ML estimates for materials that may not exist (not calculations)

ordered Ta$_{2}$FeTe$_{4.5}$Se$_{1.5}$ (space group P$\bar{3}$1m, trigonal) by ML-r2SCAN+U => estimated bandgap energy 0.00 eV
Sc$_{4}$CS$_{3}$ (space group Pnnm, orthorhombic) by ML-DFT-PBEsol => shear modulus of elasticity 79 GPa
ordered MgSe$_{0.75}$S$_{0.25}$ (space group I4$_{1}$/acd, tetragonal) by ML-DFT-r2SCAN => electronic part of the relative permittivity at the r²SCAN level 5.38
In$_{0.8125}$Ga$_{0.1875}$As/Al$_{0.8125}$Ga$_{0.1875}$As$_{0.75}$P$_{0.25}$ interface, pseudomorphic on GaAs$_{0.9375}$Sb$_{0.0625}$(001) by ML-HSE06 with spin–orbit coupling (remark: this method failed a lab check) => valence band lineup (In$_{0.8125}$Ga$_{0.1875}$As measured from Al$_{0.8125}$Ga$_{0.1875}$As$_{0.75}$P$_{0.25}$) 0.75 eV
RbCo$_{3}$O$_{6}$ (space group C2/m, monoclinic) by ML-DFT-r2SCAN => shear modulus of elasticity 38.0 GPa
Mn4FeCo3 (space group C2/m) by ML-DFT-r2SCAN => intraband plasma frequency 2.87 eV
monolayer BiOBr on AuIn2(111) by ML-r2SCAN+rVV10 with HSE06 band edges (remark: this method failed a lab check) => n-type Schottky barrier -0.41 eV
ordered Ga$_{0.875}$In$_{0.125}$As (space group F$\bar{4}$3m, cubic), In$_{i}$ diffusion, ion charge: 3, path: the easiest by ML-HSE06 on a learned potential's paths => migration energy ΔE$_{m}$ 0.83 eV
K$_{3}$Hf$_{9}$Zr$_{2}$RuC$_{15}$ (space group R3m, rhombohedral) by ML-DFT-r2SCAN => bulk modulus B$_{0}$ 141 GPa
Al$_{6}$SiN$_{3}$ (space group P2$_{1}$/m, monoclinic) by ML-r2SCAN, quasi-harmonic to first order => mean linear thermal expansion coefficient at 300 K from r2SCAN 8.1 ×10⁻⁶ K⁻¹
(010)-oriented calcium tantalum oxynitride surface (space group I222, orthorhombic) by ML-DFT-r2SCAN => γ$_{surf}$ 1.32 J m-2
Y$_{2}$HfO$_{5}$ (space group P2$_{1}$/c, monoclinic) by ML-r2SCAN+rVV10 => E$_{f}$ -3.88 eV/atom
C17H13ClFNO3 (space group P-1), (032) surface by ML-r2SCAN+rVV10 => γ$_{surf}$ 0.13 J m-2
Mg2Ge5N8 (space group P21/m) by ML-DFT-r2SCAN => E$_{f}$ -0.36 eV/atom
(01$\bar{1}$8)-oriented AcGaN surface (space group R$\bar{3}$m, rhombohedral) by ML-DFT-r2SCAN => work function 2.84 eV
film of trigonal praseodymium oxysulfide (0001) on orthorhombic calcium stannate (010) by ML-r2SCAN+rVV10 with HSE06 band edges (remark: 4f levels left out) => valence band lineup (Pr$_{2}$O$_{2}$S measured from CaSnO$_{3}$) 1.30 eV
Rb2PbAs4O12 (space group I-4) by ML-DFT-r2SCAN => average electron effective mass 0.96 mₑ
LiSr$_{3}$GaAs$_{2}$S$_{2}$ (space group P2/m, monoclinic) by ML-DFT-r2SCAN => electronic part of the relative permittivity at the r²SCAN level 6.61
(201)-oriented LiZrV$_{2}$N$_{4}$ surface (space group Pmma, orthorhombic) by ML-DFT-r2SCAN => work function 3.26 eV
Sc$_{4}$AuGeC$_{2}$ (space group P$\bar{6}$m2, hexagonal) by ML-DFT-r2SCAN (remark: without LO-TO splitting) => highest phonon wavenumber at q = 0 (without LO–TO splitting) 514 cm⁻¹
InAlTe$_{3}$ (space group Cc, monoclinic) by ML-r2SCAN+rVV10 (remark: without LO-TO splitting) => highest phonon wavenumber at q = 0 (without LO–TO splitting) 343 cm⁻¹
Ni$_{2}$VO$_{4}$Cl (space group Pbcm, orthorhombic), evaluated at temperature T = 300 K by ML-DFT-r2SCAN => isotope-pure lattice thermal conductivity (LTC) 5.9 W/mK
Rh$_{2}$Pt$_{2}$Al (space group C2/m, monoclinic) by ML-DFT-HSE06 => estimated bandgap energy 0.00 eV
melt-quenched amorphous Se$_{59}$As$_{41}$ by an ML model of a learned potential => ρ$_{mass}$ 4.24 g/cm3
melt-quenched amorphous Te$_{42}$As$_{26}$Se$_{26}$Si$_{6}$ by ML-DFT-HSE06 (remark: a learned potential made the glass) => estimated electronic band gap ignoring tail states 1.65 eV
ordered MgSn$_{0.5}$Si$_{0.5}$As$_{2}$ (space group Pmmm, orthorhombic) by ML-r2SCAN+rVV10 => E$_{f}$ -0.30 eV/atom
(10$\bar{2}$)-oriented CuIn$_{3}$O$_{8}$ surface (space group P2$_{1}$/c, monoclinic) by ML-DFT-r2SCAN => γ$_{surf}$ 0.89 J m-2
TiAl(101) on CoSi2(110) (fluorite structure) by ML-r2SCAN+rVV10 (remark: this method failed a lab check) => work of separation W$_{sep}$ 3.78 J m-2
rubidium lanthanum tungstate (space group C2/m, monoclinic) by ML-DFT-HSE06 => estimated bandgap energy 5.30 eV
Rh8C2N3 (space group C2/m), (010) surface by ML-DFT-r2SCAN => work function 4.69 eV
amorphous Ti72Zr28 oxide by ML-r2SCAN with HSE06's shift (remark: a learned potential made the glass; this method failed a lab check) => estimated optical gap E$_{opt}$ from Tauc extrapolation 4.10 eV
Y$_{2}$GaFe$_{24}$Si$_{4}$Au$_{3}$ (space group R3, rhombohedral) by ML-DFT-r2SCAN => intraband plasma frequency 2.73 eV